ML estimates for materials that may not exist (not first-principles results)

ML-r2SCAN+rVV10 with HSE06 band edges gives single-layer InSe/TiSe<sub>2</sub> (remark: this method failed a lab check) an E<sub>c</sub> − E<sub>F</sub> at the interface of 1.3 eV.

ML-DFT (r2SCAN) gives Na<sub>2</sub>SnTeO<sub>6</sub> [R3, no. 146] an electron effective mass m* of 0.4 m_e.

ML-r2SCAN with HSE06's shift gives a-P<sub>0.53</sub>Si<sub>0.25</sub>Y<sub>0.22</sub>O<sub>2.155</sub> (remark: a learned potential made the glass; this method failed a lab check) a predicted Tauc optical gap of 7.1 eV.

ML-DFT (r2SCAN) predicts that Mn<sub>6</sub>Al<sub>4</sub>Ni<sub>3</sub>Pt<sub>2</sub> [Cmcm, no. 63] has a predicted energy gap of 0.0 eV.

ML-DFT (r2SCAN) gives neutral V<sub>Sb</sub> in Mn<sub>3</sub>Sb [Cmcm, no. 63] (at the Sb-rich extreme) a formation enthalpy of 2.1 eV.

ML-DFT (r2SCAN) gives the interchange of one Mo atom and one Ge atom in Mo<sub>3</sub>GeSi<sub>5</sub> [Fmm2, no. 42] (charge: 0) a swap energy ΔE<sub>swap</sub> for two nearby atoms of 3.7 eV.

ML-hybrid DFT (HSE06) gives Ba<sub>6</sub>IrS<sub>2</sub>O<sub>7</sub> [P2<sub>1</sub>/c, no. 14] a predicted energy gap of 1.6 eV.

ML-DFT (r2SCAN) gives neutral V<sub>Mo</sub> in Nb<sub>12</sub>MoO<sub>33</sub> [C2, no. 5] (at the Mo-rich extreme) a formation enthalpy of 11.6 eV.

ML-DFT (r2SCAN) predicts that a-Ge<sub>0.13</sub>Sb<sub>0.11</sub>Te<sub>0.18</sub>Se<sub>0.58</sub> (remark: a learned potential made the glass) has an ε<sub>s</sub> of 16.

ML-r2SCAN+rVV10 gives the hexagonal Hf<sub>2</sub>S(10-10)/hexagonal MoTe<sub>2</sub>(0001) interface (remark: this method failed a lab check) a work of separation W<sub>sep</sub> of 0.8 J m⁻².

ML-DFT (r2SCAN) gives Hg(NO<sub>3</sub>)<sub>2</sub> [Ccce, no. 68] a B<sub>0</sub> of 24 GPa.

ML-DFT (r2SCAN) predicts that a (110)-oriented Ni<sub>3</sub>SrH<sub>8</sub> surface [Pm-3m, no. 221] has an electron work function of 3.8 eV.

ML-DFT (r2SCAN) gives a (10-14)-oriented Sc<sub>2</sub>U<sub>2</sub>MoPb<sub>4</sub>S<sub>14</sub> surface [R-3, no. 148] (from the bulk band edges) an ionization energy of 5.4 eV.

ML-r2SCAN with hybrid band edges gives Ga<sub>2</sub>AsSb with an amorphous Si<sub>0.9</sub>Ba<sub>0.1</sub>O<sub>1.9</sub> overlayer (remark: a learned potential made the glass; this method failed a lab check) a conduction-edge offset (Si<sub>0.9</sub>Ba<sub>0.1</sub>O<sub>1.9</sub> relative to Ga<sub>2</sub>AsSb) of 3.6 eV.

ML-r2SCAN+rVV10 predicts that Re<sub>5</sub>Ge<sub>2</sub>Pb<sub>3</sub>O<sub>15</sub> [P312, no. 149] has a shear modulus G of 49 GPa.

ML-r2SCAN+rVV10 predicts that CdSb<sub>2</sub>H<sub>4</sub>F<sub>16</sub> [P-1, no. 2] has a predicted energy gap of 5.6 eV.